Surrogate-model predictions

[ML-predicted HSE06] monoclinic HfO2, complex of a single C atom replacing O and an interstitial Be atom at nearest-neighbour separation (remark: shallow levels aren't counted): 0/-2 level, VBM-referenced = 5.26 eV
[ML-predicted HSE06] bulk 2H-WSe2, complex of a single Al atom replacing W and one P atom in place of a host Se atom at nearest-neighbour separation (remark: shallow levels aren't counted): ε(0/-1) referenced to the valence band edge = 0.38 eV
[estimated HSE06] wurtzite GaN, Lu on the Ga sublattice next to one Li atom in place of a host Ga atom (remark: shallow levels aren't counted): E(+1/0) − E_VBM = 0.1 eV
[estimated HSE06] quartz-type GeO2, 1NN complex of substitutional Zn on the Ge site with one Li atom in an interstitial position (remark: shallow levels aren't counted): 0/-1 thermodynamic level (from VBM) = 1.63 eV
[ML-HSE06] fluorite CaF2, substitutional Nb on the Ca sublattice beside Be in place of one Ca atom (remark: shallow levels aren't counted): transition level above valence band (+2/+1) = 4.26 eV
[ML-HSE06] α-Al2O3, Cd on the Al sublattice and Ni at an interstitial site side by side (remark: shallow levels aren't counted): +1/0 charge-state transition energy above the VBM = 3.29 eV
[estimated HSE06] InGaZnO4 (P2/m), P_O-Cr_i complex, an ordered alloy (remark: shallow levels aren't counted): position of the +2/+1 level above the VBM = 1.79 eV
[estimated HSE06] diamond cubic Si (Fd-3m), P_Si-Mn_i complex (remark: shallow levels aren't counted): (+1/0) level measured from the valence band maximum = 0.87 eV
[ML-estimated HSE06] 4H-SiC, nearest-neighbor pair of a cobalt atom at an interstitial site and niobium on the carbon site (remark: shallow levels aren't counted): +2/+1 charge-state transition energy above the VBM = 1.82 eV
[ML-predicted HSE06] wurtzite AlN, nearest-neighbor pair of the Al vacancy and Lu at an Al site (remark: shallow levels aren't counted): +1/0 ionization level above the VBM = 0.91 eV
[ML-HSE06] diamond, S in place of one C atom next to a Mn atom at an interstitial site (remark: shallow levels aren't counted): thermodynamic charge transition level (+2/+1) from the valence band = 1.48 eV
[surrogate HSE06] hexagonal La2O3 (P-3m1), complex of Ti on the La sublattice and the Y-on-La substitution at nearest-neighbour separation (remark: shallow levels aren't counted): ε(0/-1) referenced to the valence band edge = 4.43 eV